KCeGePbBr$_{8}$ (space group #10) by ML-r²SCAN+U+rVV10 -> distance to the next valence band of its spin 0.202 eV
RbPuO$_{3}$ (space group #221) by ML-r2SCAN -> distance to the next valence band of its spin 0.039 eV
LiCo(PO4)(OB) (space group P-1) by ML-r²SCAN+U -> distance to the next valence band of its spin 0.032 eV
CeB$_{12}$H$_{12}$ (space group #159) by ML-r2SCAN -> distance to the next valence band of its spin 0.003 eV
Li$_{2}$VF$_{5}$ (space group #15) by ML-r²SCAN+U -> distance to the next valence band of its spin 0.006 eV
Ba$_{2}$PuIrO$_{6}$ (space group #87) by ML-r2SCAN -> distance to the next valence band of its spin 0.075 eV
K$_{3}$Ho$_{2}$PuSe$_{3}$O$_{3}$ (space group #12) by ML-r²SCAN+rVV10 -> distance to the next valence band of its spin 0.106 eV
Mn3H5F10 (space group Ama2) by ML-r²SCAN+U -> distance to the next valence band of its spin 0.011 eV
CuUF6 (space group C2/m) by ML-r²SCAN+rVV10 -> distance to the next valence band of its spin 0.191 eV
Ca3Fe4V6S24 (space group P-1) by ML-r²SCAN+U -> distance to the next valence band of its spin 0.041 eV
Tl$_{2}$ReBr$_{2}$I$_{4}$ (space group #12) by ML-r²SCAN+rVV10 -> distance to the next valence band of its spin 0.054 eV
C$_{8}$H$_{12}$N$_{2}$MnO$_{4}$S$_{2}$ (space group #4) by ML-r²SCAN+rVV10 -> distance to the next valence band of its spin 0.010 eV
Ag2RuBr6 (space group P-1) by ML-r²SCAN+rVV10 -> distance to the next valence band of its spin 0.129 eV
Ba$_{2}$La$_{2}$CuPtO$_{8}$ (space group #62) by ML-r2SCAN -> distance to the next valence band of its spin 0.000 eV
Sr$_{2}$Ac$_{2}$Nb$_{2}$Ir$_{2}$O$_{15}$ (space group #2) by ML-r2SCAN -> distance to the next valence band of its spin 0.029 eV
Li$_{2}$GaTi$_{2}$IrO$_{8}$ (space group #19) by ML-r²SCAN+U -> distance to the next valence band of its spin 0.000 eV
KPbCeBr$_{6}$ (space group #163) by ML-r²SCAN+U -> distance to the next valence band of its spin 0.000 eV
Mn$_{3}$SnO$_{8}$ (space group #166) by ML-r²SCAN+U -> distance to the next valence band of its spin 0.053 eV
Cs$_{6}$Sc$_{3}$Ni$_{2}$IBr$_{9}$F$_{12}$ (space group #2) by ML-r²SCAN+U -> distance to the next valence band of its spin 0.141 eV
C$_{8}$H$_{12}$Mo$_{2}$NiO$_{4}$S$_{2}$ (space group #4) by ML-r²SCAN+rVV10 -> distance to the next valence band of its spin 0.012 eV
CuMnF$_{6}$ (space group #2) by ML-r²SCAN+U -> distance to the next valence band of its spin 0.549 eV
BaCoCl4 (space group No. 141) by ML-r²SCAN+U+rVV10 -> distance to the next valence band of its spin 0.005 eV
K$_{2}$Co(TeO$_{3}$)$_{2}$ (space group #12) by ML-r²SCAN+U -> distance to the next valence band of its spin 0.047 eV
Cs4Rb2Fe6Br7Cl14 (space group P-1) by ML-r²SCAN+U+rVV10 -> distance to the next valence band of its spin 0.572 eV
Sr$_{4}$Mn$_{3}$O$_{10}$ (space group #64) by ML-r²SCAN+U -> distance to the next valence band of its spin 0.000 eV
LiBi2OsO6 (space group P21/c) by ML-r2SCAN -> distance to the next valence band of its spin 0.014 eV
KCa$_{8}$MnCu$_{7}$F$_{38}$ (space group #84) by ML-r²SCAN+U -> distance to the next valence band of its spin 0.006 eV
Cs$_{2}$Y$_{2}$VSe$_{3}$S$_{3}$ (space group #12) by ML-r²SCAN+rVV10 -> distance to the next valence band of its spin 0.262 eV
ordered MnSi$_{0.25}$Ge$_{0.75}$O$_{4}$ (space group #109) by ML-r²SCAN+U -> distance to the next valence band of its spin 0.195 eV
C$_{6}$F$_{8}$Cl$_{2}$CuN$_{2}$ (space group #12) by ML-r²SCAN+rVV10 -> distance to the next valence band of its spin 0.342 eV
B14H14FeN10 (space group P21/c) by ML-r²SCAN+rVV10 -> distance to the next valence band of its spin 0.026 eV
Ca$_{18}$Ni$_{13}$O$_{42}$ (space group #1) by ML-r²SCAN+U -> distance to the next valence band of its spin 0.014 eV